Properties predicted by machine learning for materials that may not exist (not simulated directly)

Within ML-r2SCAN+rVV10 with HSE06 band edges, a TmIn3(111)/CaS(100) Schottky contact (remark: this method failed a lab check; 4f levels left out) is found to have an n-type SBH of 0.71 eV.
Within ML-r2SCAN+rVV10 with HSE06 band edges, a MnIr(101)/BeS(111)B Schottky contact (remark: this method failed a lab check) is found to have an n-type SBH of 1.96 eV.
Within ML-r2SCAN+rVV10 with HSE06 band edges, a Mg(10-10)/SrZn2As2(0001) Schottky contact (remark: this method failed a lab check) is found to have an n-type SBH of 0.59 eV.
Within ML-r2SCAN+rVV10 with HSE06 band edges, Fd-3m TiW(110) [bcc (110)] on Pa-3 PtP2(110) (remark: this method failed a lab check) is found to have an n-type SBH of 0.93 eV.
an Au(100)/Bi2OS2(001) Schottky contact was studied in ML-r2SCAN+rVV10 with HSE06 band edges (remark: this method failed a lab check), where its n-type SBH equals -0.25 eV.
Within ML-r2SCAN+rVV10 with HSE06 band edges, an IrO2(100)/Sb2Se3(100) Schottky contact (remark: this method failed a lab check) is found to have an n-type SBH of 0.78 eV.
Within ML-r2SCAN+rVV10 with HSE06 band edges, a PtTe2(0001)/cubic CdS(100) Schottky contact (remark: this method failed a lab check) is found to have an n-type SBH of 0.90 eV.
a NiSi(001)/Sb2Te3(0001) Schottky contact was studied in ML-r2SCAN+rVV10 with HSE06 band edges (remark: this method failed a lab check), where its n-type SBH equals -0.25 eV.
Within ML-r2SCAN+rVV10 with HSE06 band edges, a Ni2Si(101)/PtS(100) Schottky contact (remark: this method failed a lab check) is found to have an n-type SBH of 0.88 eV.
Within ML-r2SCAN+rVV10 with HSE06 band edges, P213 PtAl(100) on Fm-3m Li3Sb(100) (remark: this method failed a lab check) is found to have an n-type SBH of 0.93 eV.
Within ML-r2SCAN+rVV10 with HSE06 band edges, a RuO2(100)/Ca3PN(100) Schottky contact, lattice match 2 (remark: this method failed a lab check) is found to have an n-type SBH of 1.70 eV.
Within ML-r2SCAN+rVV10 with HSE06 band edges, a TiAl(001)/Sr2TiO4(001) Schottky contact (remark: this method failed a lab check) is found to have an n-type SBH of -0.12 eV.
a Ru5Si3(010)/MgPSe3(0001) Schottky contact was studied in ML-r2SCAN+rVV10 with HSE06 band edges (remark: this method failed a lab check), where its n-type SBH equals 1.46 eV.
Within ML-r2SCAN+rVV10 with HSE06 band edges, a NbGa3(101)/InP(100) Schottky contact (remark: this method failed a lab check) is found to have an n-type SBH of 0.54 eV.
Within ML-r2SCAN+rVV10 with HSE06 band edges, a TiN(100)/ZnSe(110) Schottky contact (remark: this method failed a lab check) is found to have an n-type SBH of 0.47 eV.
Fm-3m TbAs(100) on R-3m B6As(10-11) was studied in ML-r2SCAN+rVV10 with HSE06 band edges (remark: this method failed a lab check; 4f levels left out), where its n-type SBH equals 1.59 eV.